Learned estimates of DFT results for materials that may not exist (not first-principles results)

ML-r2SCAN run on a-NiZrHf (atomic ratio Ni:Zr:Hf = 59:26:15) (remark: a learned potential made the glass; the modulus is about 15% above a fully relaxed glass's) finished: Young's modulus (Y) = 99 GPa
ML-r2SCAN+rVV10 run on melt-quenched amorphous Y–B–Hf–O (20 at.% Y, 10.4 at.% B, 8.1 at.% Hf and 61.6 at.% O) (remark: a learned potential made the glass) finished: Young's modulus (Y) = 110 GPa
ML-r2SCAN+rVV10 run on melt-quenched amorphous W–Zn–Sn–O (14.6 at.% W, 9.5 at.% Zn, 7.6 at.% Sn and 68.4 at.% O) (remark: a learned potential made the glass) finished: Young's modulus (Y) = 62 GPa
ML-r2SCAN+rVV10 run on amorphous In76Hf16Ti8 oxide (remark: a learned potential made the glass) finished: Young's modulus (Y) = 114 GPa
ML-r2SCAN+rVV10 run on melt-quenched amorphous InSbSeS (atomic ratio In:Sb:Se:S = 5:22:64:9) (remark: a learned potential made the glass) finished: Young's modulus (Y) = 19.4 GPa
ML-r2SCAN+rVV10 run on melt-quenched amorphous Hf–Ta–Si–O (19 at.% Hf, 10.1 at.% Ta, 2.5 at.% Si and 68.4 at.% O) (remark: a learned potential made the glass) finished: Young's modulus (Y) = 121 GPa
ML-r2SCAN+rVV10 run on amorphous Ta43Ti34Ge23 oxide (remark: a learned potential made the glass) finished: Young's modulus (Y) = 87 GPa
ML-r2SCAN+rVV10 run on melt-quenched amorphous Zn–Ga–La–O (22.2 at.% Zn, 20.9 at.% Ga, 1.3 at.% La and 55.6 at.% O) (remark: a learned potential made the glass) finished: Young's modulus (Y) = 96 GPa
ML-r2SCAN+rVV10 run on melt-quenched amorphous Si–B–Al–O–N (26 at.% Si, 9.7 at.% B, 4.9 at.% Al, 30.3 at.% O and 29.1 at.% N) (remark: a learned potential made the glass) finished: Young's modulus (Y) = 140 GPa
ML-r2SCAN+rVV10 run on melt-quenched amorphous Si–Al–B–Mg–O (22.9 at.% Si, 7.9 at.% Al, 2.9 at.% B, 2.2 at.% Mg and 64.2 at.% O) (remark: a learned potential made the glass) finished: Young's modulus (Y) = 72 GPa
ML-r2SCAN+rVV10 run on melt-quenched amorphous Si–Y–P–O (17.7 at.% Si, 12.5 at.% Y, 4.5 at.% P and 65.3 at.% O) (remark: a learned potential made the glass) finished: Young's modulus (Y) = 79 GPa
ML-r2SCAN+rVV10 run on melt-quenched amorphous AsSbSe (atomic ratio As:Sb:Se = 22:39:39) (remark: a learned potential made the glass) finished: Young's modulus (Y) = 22.7 GPa
ML-r2SCAN+rVV10 run on amorphous In58Zn23Ga12Sn7 oxide (remark: a learned potential made the glass) finished: Young's modulus (Y) = 108 GPa
ML-r2SCAN+rVV10 run on melt-quenched amorphous SiN:H (57 at.% Si, 5 at.% N and 38 at.% H, ρ = 2.355 g/cm³) (remark: a learned potential made the glass) finished: Young's modulus (Y) = 104 GPa
ML-r2SCAN+rVV10 run on melt-quenched amorphous TiGeSi (atomic ratio Ti:Ge:Si = 27:35:38) (remark: a learned potential made the glass) finished: Young's modulus (Y) = 111 GPa
ML-r2SCAN run on melt-quenched amorphous MoSiP (atomic ratio Mo:Si:P = 23:51:26) (remark: a learned potential made the glass; the modulus is about 15% above a fully relaxed glass's) finished: Young's modulus (Y) = 131 GPa